Machine-learning estimates, not calculations

{"compound": "monoclinic ZrO2", "system": "complex of a F interstitial and an extra, interstitial K atom", "method": "ML-predicted HSE06", "binding energy associated with F_i(-1) + K_i(+1) → F_i–K_i(0) [eV]": 0.66}
{"compound": "WSe2", "system": "mobile interstitial B with charge +3, bulk 2H", "method": "ML-predicted r2SCAN", "activation energy for migration [eV]": 1.03}